Rough figures, taken from calculations and perturbed at random

formula, symmetry, case, method, result
HfZrO4, Pc, "complex of N at an O site and Ta at a Hf site, an ordered alloy", approximate HSE06, E(0/-1) − E_VBM 5.01 eV
polar orthorhombic HfO2, Pca21, Sr at a site normally held by Hf paired with the Sc_Hf substitutional defect at nearest-neighbour distance, approximate HSE06, ε(-1/-3) referenced to the valence band edge 1.38 eV
bulk hexagonal BN, -, carbon at a boron site next to carbon in place of one nitrogen atom, approximate HSE06, (+1/0) level measured from the valence band maximum 0.42 eV
rutile SnO2, -, N on O's site next to N on O's site, approximate HSE06, transition level above valence band (+2/0) 2.07 eV
bixbyite Sc2O3, -, 1NN complex of a vacancy on the O sublattice with the O monovacancy, approximate HSE06, ε(+3/+2) referenced to the valence band edge 3.3 eV
"crystalline InGaZnO4, with Ga and Zn ordered in rows", -, Li in place of one Zn atom next to a missing O atom, approximate HSE06, location of ε(+1/-1) above the valence band edge 2.74 eV